Properties predicted by machine learning for real and hypothetical materials (not simulated directly)

## Ca3V on amorphous SiO2
ML-r²SCAN results
remark: a learned potential made the glass
work of separation W_sep without relaxation: 3.11 J/m2

## Zr glass (mass density 2.957 g cm⁻³)
ML-r2SCAN+rVV10 results
remark: a learned potential made the glass
formation energy relative to the pure elements: 0.24 eV atom⁻¹

## Fm-3m Ir(111) on I-42d CuPN2(101)
ML-r2SCAN+rVV10 with HSE06 band edges results
remark: this method failed a lab check
n-type SBH: 2.11 eV

## SiO2-ZrO2-SrO glass (molar ratio 60:30:10)
ML-r²SCAN results
remark: a learned potential made the glass
dielectric constant κ (static): 8.5

## La impurity in Ta at T = 800 K
ML-r²SCAN results
segregation free energy at grain boundaries (ΔF_seg): -1.31 eV

## Fe2GaNi3Pt3Ti3 in P-4m2, #115
ML-r²SCAN results
ħω_p: 3.09 eV

## NbCrN/gallium nitride (10-10) Schottky junction
ML-r²SCAN results
interfacial energy σ: 0.49 J/m2

## palladium(001)/calcium tungstate (112) interface
ML-r2SCAN+rVV10 with HSE06 band edges results
n-type SBH: 1.91 eV

## amorphous Bi64Ta36 oxide
ML-r2SCAN+rVV10 results
remark: a learned potential made the glass
Young's modulus: 60 GPa

## Cu3NaO12Ta2Ti2 in Pn-3, #201, neutral V_{O} center, O-rich
ML-r²SCAN results
E_f: 4.22 eV

## K8NaTe in I4_1/amd, #141
ML-PBEsol results
ρ(300 K): 8.5 μΩ cm

## crystalline Ca3ZrN4/a-ZrO2 stack
ML-r²SCAN results
remark: a learned potential made the glass
work of separation W_sep without relaxation: 3.23 J/m2